## dipotassium monosulfide [R32, No. 155], S(i) defect, at the allowed chemical potentials that minimize its formation energy
ML-r2SCAN+rVV10 with HSE06 band edges results
remark: further charges may be stable
formation energy with the Fermi level at midgap: 0.7 eV

## Ag2CdSiTeS3 [Cm, No. 8], Gd(Ag) defect
an ML model of the study of a defect (r2SCAN, against HSE06's band edges) results
remark: further charges may be stable
E_f(defect) at E_F = (E_V + E_C)/2 for the most favorable chemical potentials: 2.0 eV